Surrogate-model predictions for known or invented materials.

Calculations on crystalline Nb3Au deposited on a-ZrO2 with ML-r²SCAN (remark: a learned potential made the glass) yield an unrelaxed work of separation of 3.21 J/m^2.
Calculations on Li4 O8 Sn3 in Pnma with ML-PBEsol yield an incompressibility of 98 GPa.
With ML-r²SCAN+rVV10 with HSE06 band edges, we obtain for hexagonal Ru7B3(11-20) deposited on tetragonal BaTiO3(100) (remark: this method failed a lab check) a Schottky barrier to the conduction band of 0.43 eV.
Calculations on a Sc3RuC4/O-terminated diamond(001) Schottky junction with ML-r²SCAN yield an interfacial energy γ of -4.89 J/m^2.